# Predictions of a model fitted to DFT for known or invented materials

When dilute-limit Mg incorporation in Au [Fm-3m, cubic] is calculated with ML-r²SCAN, the E_sol relative to the pure solute element is -1.6 eV.
When amorphous SiO2/HfO2 with an oxide layer of 75% Ac and 25% Zr is calculated with ML-r²SCAN (remark: a learned potential made the glass; this method failed a lab check; the HfO2 is largely crystalline), the Vth change is -0.51 V.
We ran ML-r²SCAN on Na10SiGeSb6 [P2_1/c, monoclinic] and found that its average electron effective mass is 0.8 m₀.
When hexagonal Hf3Al3C5(0001) on monoclinic BiVO4(010) is calculated with ML-r²SCAN+rVV10 with HSE06 band edges (remark: this method failed a lab check), the Schottky barrier Φn is 0.3 eV.